Values estimated by a neural network for materials that may not exist

* amorphous Si61Ge25Y14 oxide: ML-r2SCAN with HSE06's shift (remark: a learned potential made the glass; this method failed a lab check) estimated E_g (Tauc) 5.9 eV
* La2LiAuC [No. 123]: ML-DFT-r2SCAN ΔE_f -0.4 eV/atom
* melt-quenched amorphous In0.5Zn0.26Hf0.24O1.49: ML-r2SCAN+rVV10 (remark: a learned potential made the glass) formation energy -2.3 eV/atom
* Ni3ZnN [No. 63], Va_{N}^0 center, at the N-rich extreme: ML-DFT-r2SCAN defect formation enthalpy ΔH_f 0.6 eV